Predictions of a model fitted to DFT:

Q: What does ML-r2SCAN+rVV10 give for a-Ti₀.₅₃Ga₀.₄₂Ge₀.₀₅Ox (remark: a learned potential made the glass)?
A: The average distance between bonded atoms is 1.918 Å.

Q: What does ML-r2SCAN+rVV10 give for a-Si₀.₅₄Sr₀.₂₄B₀.₁₁Hf₀.₁₁Ox (remark: a learned potential made the glass)?
A: The average distance between bonded atoms is 2.006 Å.

Q: What does ML-r2SCAN+rVV10 give for a-Al-Te-Hf-O-N (cation ratio Al:Te:Hf = 57:30:13, N/(N+O) = 0.13) (remark: a learned potential made the glass)?
A: The average distance between bonded atoms is 1.923 Å.

Task: estimate the ML-r2SCAN+rVV10 result for a-Sc–As–Te (51 at.% Sc, 21 at.% As and 28 at.% Te) (remark: a learned potential made the glass).
Answer: average distance between bonded atoms 2.754 Å

Task: estimate the ML-r2SCAN+rVV10 result for amorphous Hf52Ta48 oxide (remark: a learned potential made the glass).
Answer: average distance between bonded atoms 2.047 Å

Q: What does ML-r2SCAN+rVV10 give for a-Si₀.₄₉Li₀.₃₉Al₀.₁₂Ox (remark: a learned potential made the glass)?
A: The average distance between bonded atoms is 1.782 Å.

Task: estimate the ML-r²SCAN result for W–Ni–P metallic glass (62 at.% W, 28 at.% Ni and 10 at.% P) (remark: a learned potential made the glass).
Answer: average distance between bonded atoms 2.726 Å

Q: What does ML-r2SCAN+rVV10 give for a-HfNbZnOx (Hf:Nb:Zn = 76:19:5) (remark: a learned potential made the glass)?
A: The average distance between bonded atoms is 2.082 Å.

Q: What does ML-r2SCAN+rVV10 give for a-Sr₀.₅₁Ge₀.₃₇Zr₀.₁₂Ox (remark: a learned potential made the glass)?
A: The average distance between bonded atoms is 2.299 Å.

Q: What does ML-r2SCAN+rVV10 give for a-Al-Si-Hf-O-N (cation ratio Al:Si:Hf = 55:23:22, N/(N+O) = 0.3) (remark: a learned potential made the glass)?
A: The average distance between bonded atoms is 1.889 Å.

Task: estimate the ML-r2SCAN+rVV10 result for a-Ge–Te–S (25 at.% Ge, 57 at.% Te and 18 at.% S) (remark: a learned potential made the glass).
Answer: average distance between bonded atoms 2.565 Å

Task: estimate the ML-r2SCAN+rVV10 result for amorphous Si62Al24Ti8B6 oxide (remark: a learned potential made the glass).
Answer: average distance between bonded atoms 1.666 Å

Q: What does ML-r2SCAN+rVV10 give for a-Bi₀.₆₃Mg₀.₃Hf₀.₀₇Ox (remark: a learned potential made the glass)?
A: The average distance between bonded atoms is 2.182 Å.

Q: What does ML-r²SCAN give for Cu–Nb–Si metallic glass (54 at.% Cu, 28 at.% Nb and 18 at.% Si) (remark: a learned potential made the glass)?
A: The average distance between bonded atoms is 2.686 Å.

Task: estimate the ML-r2SCAN+rVV10 result for a-Hf₀.₃₆Y₀.₂₄Ti₀.₂₃Zr₀.₁₇Ox (remark: a learned potential made the glass).
Answer: average distance between bonded atoms 2.132 Å

Task: estimate the ML-r²SCAN result for Ta–Na–Cu metallic glass (49 at.% Ta, 36 at.% Na and 15 at.% Cu) (remark: a learned potential made the glass).
Answer: average distance between bonded atoms 3.147 Å

Q: What does ML-r2SCAN+rVV10 give for a-Nb₀.₆₅Si₀.₃₅Ox (remark: a learned potential made the glass)?
A: The average distance between bonded atoms is 1.843 Å.

Task: estimate the ML-r2SCAN+rVV10 result for amorphous Fe50B32Si18 oxide (remark: a learned potential made the glass).
Answer: average distance between bonded atoms 1.762 Å

Task: estimate the ML-r2SCAN+rVV10 result for a-Si-Al-La-O-N (cation ratio Si:Al:La = 44:31:25, N/(N+O) = 0.39) (remark: a learned potential made the glass).
Answer: average distance between bonded atoms 2.050 Å

Q: What does ML-r2SCAN+rVV10 give for amorphous N53Si47 oxynitride with 82% N (remark: a learned potential made the glass)?
A: The average distance between bonded atoms is 1.688 Å.

Task: estimate the ML-r2SCAN+rVV10 result for amorphous Ge42S33Te16Se9 (remark: a learned potential made the glass).
Answer: average distance between bonded atoms 2.415 Å

Task: estimate the ML-r2SCAN+rVV10 result for a-As–B–Se–S (23 at.% As, 21 at.% B, 20 at.% Se and 36 at.% S) (remark: a learned potential made the glass).
Answer: average distance between bonded atoms 2.194 Å

Task: estimate the ML-r2SCAN+rVV10 result for a-Sn₀.₄₅Mg₀.₂₃In₀.₁₇Zn₀.₁₅Ox (remark: a learned potential made the glass).
Answer: average distance between bonded atoms 2.070 Å

Task: estimate the ML-r2SCAN+rVV10 result for a-Al₀.₆₈Ca₀.₃₂Ox (remark: a learned potential made the glass).
Answer: average distance between bonded atoms 2.032 Å

Task: estimate the ML-r2SCAN+rVV10 result for a-W–Ag–Te–S (27 at.% W, 19 at.% Ag, 43 at.% Te and 11 at.% S) (remark: a learned potential made the glass).
Answer: average distance between bonded atoms 2.739 Å

Q: What does ML-r2SCAN+rVV10 give for amorphous Y79Ge14Ga7 oxide (remark: a learned potential made the glass)?
A: The average distance between bonded atoms is 2.223 Å.

Q: What does ML-r2SCAN+rVV10 give for a-Hf₀.₃₇In₀.₃₄Zn₀.₂₉Ox (remark: a learned potential made the glass)?
A: The average distance between bonded atoms is 2.095 Å.

Q: What does ML-r2SCAN+rVV10 give for amorphous As48Te33Se19 (remark: a learned potential made the glass)?
A: The average distance between bonded atoms is 2.560 Å.

Task: estimate the ML-r2SCAN+rVV10 result for amorphous Y52B29Al14Ga5 oxide (remark: a learned potential made the glass).
Answer: average distance between bonded atoms 2.076 Å

Task: estimate the ML-r2SCAN+rVV10 result for a-In₀.₅₇Ba₀.₄₃Ox (remark: a learned potential made the glass).
Answer: average distance between bonded atoms 2.427 Å

Task: estimate the ML-r2SCAN+rVV10 result for a-Pb–As–Te (34 at.% Pb, 29 at.% As and 37 at.% Te) (remark: a learned potential made the glass).
Answer: average distance between bonded atoms 2.811 Å

Task: estimate the ML-r2SCAN+rVV10 result for a-Ga–Ge–Sb–Se (26 at.% Ga, 31 at.% Ge, 6 at.% Sb and 37 at.% Se) (remark: a learned potential made the glass).
Answer: average distance between bonded atoms 2.498 Å